# A fitted model's guesses for real and hypothetical materials

When RbAgLi₂Se₂ [C2/m, no. 12] is calculated with ML-r²SCAN+rVV10 shifted to the HSE06 gap, the refractive index for 589 nm light polarised parallel to the c-axis is 2.27.

We ran ML-r²SCAN on Cr₂Ni₅Sc₅ [C2/m, no. 12] and found that its magnetization M is 0.001 μB per atom.

When PaBiO4 [C2/m] is calculated with ML-r²SCAN+U and HSE06, the position of the strongest infrared absorption band is 272 1/cm.

We ran ML-r²SCAN on SrS₂O₇ [P-1, no. 2] and found that its position of the strongest infrared absorption band is 1150 1/cm.